Estimates, from a fitted model

For each compound: ML-estimated heat of formation [eV/atom]; ML-estimated volume per atom [Å³]; ML-estimated melting point [kelvin]; ML-estimated coefficient of thermal conductivity [W/m·K]; ML-estimated Debye θ [K]
AgReSe$_4$ = -0.25 22.0 1000 1.17 173
H$_3$KSr = -0.48 19.03 1000 3.78 331
B$_4$Ca$_2$Co$_3$O$_{11}$ = -2.46 10.36 1500 4.17 547
Re23N6 = -0.06 12.63 2700 42.9 429
C$_2$LaLiN$_4$ = -0.79 12.81 1300 3.74 401
Ge$_3$Hf$_2$Ni = -0.67 16.42 1700 10.0 348
CrFe2O6 = -1.64 12.37 1200 5.4 436
LuO$_4$S = -2.70 12.65 1500 5.1 374
caesium tetrafluoroberyllate = -3.32 19.83 810 1.01 191
EuSn$_4$ = -0.45 27.4 880 15.3 181
Li$_4$RbS$_3$ = -1.44 19.53 1200 2.54 370
Mn0.1Ag0.9I = -0.38 32.4 740 0.305 110
P$_5$Rb = -0.28 26.4 660 2.03 201
HfAl$_{1.09}$Zn$_{1.91}$ = -0.41 16.42 1500 51 376
Li$_8$O$_6$Pd = -1.84 8.63 1300 3.90 654
SrO0.97N0.03 = -3.00 16.95 2600 5.7 422
TaTi = -0.02 17.75 2100 16.5 188
AgCl$_6$Cs$_2$Sc = -2.13 28.9 940 0.53 188
monoclinic C$_5$Ti$_6$ (space group C2/m, No. 12) = -0.96 11.10 3000 39.1 856
monoclinic Cs$_2$GeS$_3$ (space group C2/m, No. 12) = -1.17 33.9 960 0.82 144
Cd$_2$CuI$_6$ = -0.57 36.4 660 0.61 118
AlCdFGeO$_4$ = -2.47 11.57 1600 3.76 466
thulium monophosphide = -1.74 21.8 2900 9.8 345
orthorhombic NdSe$_3$ (space group Cmcm, No. 63) = -1.38 25.0 1400 11.0 206
Br$_7$H$_{15}$N$_6$Ta$_2$ = -0.66 14.66 540 1.22 195
Co$_4$W = -0.02 11.67 1700 17.8 439
LuMo$_5$ = 0.00 17.17 2300 46.8 335
AuGe = -0.01 18.70 680 37.7 182
CuF$_4$Ni = -2.09 11.14 1200 4.12 409
CaSn2 = -0.51 29.1 1100 11.4 230
PtBr4 = -0.36 28.3 510 1.39 126
RbCeF4 = -3.97 17.15 1300 1.79 289